Approximate values: calculated results with some random noise added.

For a system consisting of vacancy-assisted diffusion of substitutional vanadium on platinum sites in fcc Pt (remark: In r2SCAN the guest polarises the host, so that the supercell has 14 Bohr magnetons at the lowest form, and 4 at the saddle), the approximate r2SCAN meta-GGA formation energy ΔEf per vacancy is about 0.8 eV.
Method: approximate r2SCAN (VASP, relaxed, force limit: 0.01, spin orbit: False); property: segregation energy E_seg from the bulk; structure: In substituting for Si in plane 4 (site 1, 4 Si neighbors) at the a-Ti₀.₅₀Si₀.₅₀/Si interface, sample 11; value: -0.69 eV.
In this work, the charge-state transition level (-/0) under the CBM for a pair made of titanium on the aluminum site and lanthanum on the aluminum site (TiAl–LaAl) in alpha-Al₂O₃ at the approximate HSE06 hybrid DFT level is 1.3 eV.
System: a Σ17(223) grain boundary in Ir with H in hole 2 and C in hole 3 and N for its roomy atom and P for its tight atom; functional: approximate LDA (VASP, on a learned potential's structure, mesh ang: 21); segregation energy per point defect: -1.31 eV.
Approximate HSE06 hybrid DFT predicts the segregation energy from bulk Si for the Ge/Si(111) heterojunction with Sn on an interfacial Ge or Si site (1.95×10¹⁴ atoms/cm²) to be about -0.1 eV.
Note on iridium containing dissolved gold at 800 kelvin: segregation energy at the most favourable site with approximate r2SCAN meta-GGA is about -0.9 eV.
If approximate r2SCAN meta-GGA is used for crystalline TiAlN₂ on an a-HfO₂ substrate (remark: a learned potential made the glass), the resulting work per unit area to separate the interface without relaxation is 1.83 J m-2.
Within the approximate r2SCAN meta-GGA approximation, the lowest energy found at a separation of 3.56 Å relative to the nearest-neighbor pair (charge state +2) for a pair made of substitutional phosphorus and substitutional arsenic (PC–AsC) in C (Fd3̄m) takes the value -2.2 eV.
Next is Au on Si's site next to interstitial Cr in diamond cubic Si (Fd-3m), where approximate r2SCAN meta-GGA puts the charge-state transition level (-/0) referenced to the VBM at about 0.5 eV.
When B-doped a-Hf₀.₅₀Si₀.₅₀/Si contact sample 4 (dopant on Si site 2, layer 1, coordination: 1 Hf + 3 Si) is treated with approximate r2SCAN (Ansatz, unrelaxed, k points: 4, spin orbit: False), the change in electron Schottky barrier height is about 0.04 eV.
